{"compound": "ZnO(10-10) with an Y overlayer", "method": "ML-r²SCAN with HSE06 band edges", "remark": "this method failed a lab check", "n-type barrier height [eV]": -0.12}
{"compound": "amorphous Sn0.6Ti0.4O2 on GaN", "method": "ML-r²SCAN with hybrid band edges", "remark": "a learned potential made the glass; this method failed a lab check", "conduction band offset (CBO, Sn0.6Ti0.4O2 relative to GaN) [eV]": -0.05}
{"compound": "Ta3V4RuN2", "space_group": "Cmcm", "system": "neutral Ta vacancy, Ta-rich", "method": "ML-r²SCAN", "defect formation energy [eV]": 3.84}
{"compound": "hexagonal Y-Au-Rh-Ga compound Y3Au3Rh2Ga", "space_group": "P-62m, #189", "method": "ML-r²SCAN", "B_0 [GPa]": 116}
{"compound": "face-centered cubic Al", "system": "Ti at infinite dilution", "method": "ML-r²SCAN", "solution energy E_sol (elemental solute reference) [eV]": -1.15}
{"compound": "V12Mo10RuRh", "space_group": "Cmcm", "method": "ML-r²SCAN", "electrical resistivity at 300 K [uOhm cm]": 9.3}
{"compound": "La21Cu5PdBr36F8", "space_group": "C2/m", "method": "ML-r²SCAN+rVV10", "estimated bandgap energy [eV]": 0.47}
{"compound": "monoclinic strontium cobalt germanide SrCo2Ge2", "space_group": "C2/c, #15", "method": "ML-r²SCAN", "heat of formation [eV atom⁻¹]": -0.27}
{"compound": "trigonal As4GeS7", "space_group": "P-3m1, #164", "method": "ML-r²SCAN+rVV10", "m_e* [m0]": 0.256}
{"compound": "Pd impurity in W at T = 800 K", "method": "ML-r²SCAN", "free energy of grain boundary segregation [eV]": -1.48}
{"compound": "Pt(111)/Ta-terminated tungsten carbide-type TaN(10−12) interface", "method": "ML-r²SCAN+rVV10", "remark": "this method failed a lab check", "reversible work per unit area to separate the interface into two free surfaces [J m⁻²]": 5.33}
{"compound": "orthorhombic Ta-Ir-Pd compound Ta6Ir5Pd(0 0 1) surface", "space_group": "Immm, #71", "method": "ML-RPBE", "ΔE_ads(CO) at the RPBE level [eV]": -1.77}
{"compound": "InP–AlSb heterointerface, (001) orientation, at the in-plane lattice constant of GaSb", "method": "ML-HSE06+SOC", "remark": "this method failed a lab check", "valence band offset of InP with respect to AlSb [eV]": -0.45}
{"compound": "ZnTe(001) with a TaIr overlayer", "method": "ML-r²SCAN with HSE06 band edges", "remark": "this method failed a lab check", "n-type barrier height [eV]": 1.37}
{"compound": "P63/mmc C(0001)/Fm-3m HgF2(100) stack", "method": "ML-r²SCAN+rVV10 with HSE06 band edges", "remark": "this method failed a lab check", "n-type barrier height [eV]": 0.00}
{"compound": "tetragonal lanthanum platinum silicide LaPtSi3(1 1 0) surface", "space_group": "I4mm, #107", "method": "ML-r²SCAN", "WF [eV]": 3.92}
{"compound": "melt-quenched amorphous Ti0.72Zr0.28O2", "method": "ML-r²SCAN with HSE06's shift", "remark": "a learned potential made the glass; this method failed a lab check", "estimated Tauc bandgap E_g [eV]": 4.10}
{"compound": "Ca2Pd5B4", "space_group": "Fmmm", "system": "(010) surface", "method": "ML-GGA-PBEsol", "surface energy γ [J m⁻²]": 1.44}
{"compound": "melt-quenched amorphous As15Sb39Se46", "method": "ML-r²SCAN with HSE06's shift", "remark": "a learned potential made the glass; this method failed a lab check", "estimated Tauc bandgap E_g [eV]": 0.98}
{"compound": "Ni(001)/MgO(001) interface", "method": "ML-r²SCAN+rVV10 with HSE06 band edges", "n-type barrier height [eV]": 3.38}
{"compound": "melt-quenched amorphous Hf0.94La0.06OxNy (N/(N+O) = 0.35)", "method": "ML-r²SCAN+rVV10", "remark": "a learned potential made the glass", "formation energy [eV atom⁻¹]": -3.00}
{"compound": "orthorhombic bismuth gallium tantalum oxide Bi2GaTaO7", "space_group": "Imma, #74", "method": "ML-r²SCAN", "heat of formation [eV atom⁻¹]": -2.02}
{"compound": "BeIn2Te4", "space_group": "Amm2", "system": "(131) surface", "method": "ML-r²SCAN+rVV10", "surface energy γ [J m⁻²]": 0.44}
{"compound": "cubic K3AsS3", "space_group": "P213, #198", "method": "ML-r²SCAN and r²SCAN+rVV10", "static relative permittivity": 7.3}
{"compound": "orthorhombic strontium tin sulfide Sr2SnS4", "space_group": "Pnma, #62", "method": "ML-r²SCAN", "static relative permittivity": 8.0}
{"compound": "orthorhombic Hf-Ti-Co-Ir compound Hf3TiCo7Ir3", "space_group": "Pmc21, #26", "method": "ML-r²SCAN", "estimated bandgap energy [eV]": 0.00}
{"compound": "melt-quenched amorphous Sn0.48Ga0.34In0.18O1.74", "method": "ML-r²SCAN+rVV10", "remark": "a learned potential made the glass", "mass per unit volume [g/cc]": 6.30}
{"compound": "I4/mmm TiH2(101) on a Pnma Bi2S3(100) substrate", "method": "ML-r²SCAN+rVV10", "remark": "this method failed a lab check", "work per unit area to separate the interface into two free surfaces [J m⁻²]": 0.80}
{"compound": "P21/c Bi2O3(010)/Pnma LaScO3(001) heterostructure", "method": "ML-r²SCAN+rVV10 with HSE06 band edges", "valence band offset of Bi2O3 with respect to LaScO3 [eV]": 0.85}
{"compound": "Pbcn AlTaO4(010) on a P63mc CdSe(10-10) substrate", "method": "ML-r²SCAN+rVV10", "remark": "this method failed a lab check", "work per unit area to separate the interface into two free surfaces [J m⁻²]": 0.52}
{"compound": "melt-quenched amorphous Sr0.58W0.42O1.84", "method": "ML-r²SCAN+rVV10", "remark": "a learned potential made the glass", "formation energy [eV atom⁻¹]": -2.86}
{"compound": "amorphous Al2O3 with a largely disordered Pt3Cu overlayer, with 4.5 O/nm² at the interface", "method": "ML-r²SCAN", "remark": "a learned potential made the glass; this method failed a lab check", "effective work function [eV]": 6.26}